Learned estimates of DFT results for materials that may not exist (not first-principles results):

ML-DFT-r2SCAN predicts that La2CuAsS5 (space group Cmc21) (at 300 K) has a frequency below which heat is carried (50%) of 40 cm-1. ML-DFT-r2SCAN gives AgBiS$_2$ (silver bismuth sulphide) (space group I$\bar{4}$2d) (T = 300 K) a frequency below which heat is carried (50%) of 22 cm-1. ML-r2SCAN+rVV10 predicts that BaLa2Se4 (space group Pnma) (at 300 K) has a frequency below which heat is carried (50%) of 38 cm-1. ML-r2SCAN+U predicts that HfMnSr$_2$O$_6$ (space group Fm$\bar{3}$m) (T = 300 K) has a frequency below which heat is carried (50%) of 142 cm-1. ML-DFT-r2SCAN gives CdGa2S4 (space group I-4) (at 300 K) a frequency below which heat is carried (50%) of 37 cm-1. ML-DFT-r2SCAN gives Y2O2Se (space group P-3m1) (at 300 K) a frequency below which heat is carried (50%) of 90 cm-1. ML-DFT-r2SCAN predicts that Bi$_2$AsN$_3$O$_{12}$ (space group Cmcm) (T = 300 K) has a frequency below which heat is carried (50%) of 40 cm-1. ML-DFT-r2SCAN predicts that EuNaO$_2$ (space group R$\bar{3}$m) (T = 300 K) has a frequency below which heat is carried (50%) of 72 cm-1. ML-DFT-r2SCAN gives Bi$_{10}$Nd$_3$La$_3$O$_{24}$ (space group Pm$\bar{3}$m) (T = 300 K) a frequency below which heat is carried (50%) of 32 cm-1. ML-DFT-r2SCAN predicts that V$_2$MnCs$_2$O$_6$Cl$_2$ (space group P$\bar{1}$) (T = 300 K) has a frequency below which heat is carried (50%) of 65 cm-1. ML-DFT-r2SCAN predicts that CrGaLa$_3$S$_7$ (space group P6$_3$) (T = 300 K) has a frequency below which heat is carried (50%) of 33 cm-1. ML-DFT-r2SCAN gives PdS$_2$ (palladium disulfide) (space group Fd$\bar{3}$m) (T = 300 K) a frequency below which heat is carried (50%) of 52 cm-1. ML-DFT-r2SCAN gives Si$_3$P$_4$ (space group P$\bar{4}$3m) (T = 300 K) a frequency below which heat is carried (50%) of 100 cm-1. ML-r2SCAN+U gives NiMgO$_3$ (space group R$\bar{3}$) (T = 300 K) a frequency below which heat is carried (50%) of 116 cm-1. ML-DFT-r2SCAN gives Mg$_3$Li$_3$NaS$_5$ (space group R3m) (T = 300 K) a frequency below which heat is carried (50%) of 109 cm-1. ML-r2SCAN+rVV10 predicts that TlBa$_3$Se$_4$Br (space group I4/mcm) (T = 300 K) has a frequency below which heat is carried (50%) of 31 cm-1. ML-DFT-r2SCAN gives WInN$_3$ (space group P2$_1$/m) (T = 300 K) a frequency below which heat is carried (50%) of 54 cm-1. ML-DFT-r2SCAN gives Cu$_5$YSr$_2$S$_6$ (space group C2/m) (T = 300 K) a frequency below which heat is carried (50%) of 40 cm-1. ML-r2SCAN+U predicts that Ga6Fe2Ge5Ru3O24 (space group P-1) (at 300 K) has a frequency below which heat is carried (50%) of 67 cm-1. ML-r2SCAN+U predicts that SnCrF$_7$ (space group P4/mbm) (T = 300 K) has a frequency below which heat is carried (50%) of 57 cm-1. ML-DFT-r2SCAN predicts that YGe2MoWN7 (space group C2/c) (at 300 K) has a frequency below which heat is carried (50%) of 70 cm-1. ML-DFT-r2SCAN gives C3 Dy1 Na3 O9 (space group Ama2, No. 40) (at 300 K) a frequency below which heat is carried (50%) of 48 cm-1. ML-r2SCAN+U gives BiFe2SbO8 (space group Imm2) (at 300 K) a frequency below which heat is carried (50%) of 73 cm-1. ML-r2SCAN+rVV10 gives Sn$_2$ZrSe$_6$ (space group P3m1) (T = 300 K) a frequency below which heat is carried (50%) of 37 cm-1.